Surrogate-model predictions

At the surrogate r²SCAN+rVV10 level, Cmcm InPO4(011) on Cmc21 Bi2SiO5(100) shows a work of separation of 1.4 J/m². According to surrogate r²SCAN+rVV10, monoclinic Pt6Si5(001) deposited on orthorhombic Cu3AsS4(010) (remark: this method failed a lab check: work of separation) has a work of separation of 1.7 J/m². According to surrogate r²SCAN+rVV10, cubic Cu3VS4(110) deposited on orthorhombic YF3(010) has a work of separation of 0.5 J/m². According to surrogate r²SCAN+rVV10, β-Co(100) deposited on cubic FeS2(100) (remark: this method failed a lab check: work of separation) has a work of separation of 2.5 J/m². At the surrogate r²SCAN+rVV10 level, monoclinic Ag2SiS3(001) deposited on cubic CdTe(110) shows a work of separation of 0.3 J/m². At the surrogate r²SCAN+rVV10 level, cubic TiIr3(100) deposited on hexagonal Nb3Te4(10-10) shows a work of separation of 2.5 J/m². At the surrogate r²SCAN+rVV10 level, monoclinic ZrTe3(001) deposited on hexagonal Zr5Al3C(10-10) shows a work of separation of 1.5 J/m². According to surrogate r²SCAN+rVV10, P-31c Ti3O(0001) on Pmmn Cu3Ge(100) has a work of separation of 3.9 J/m².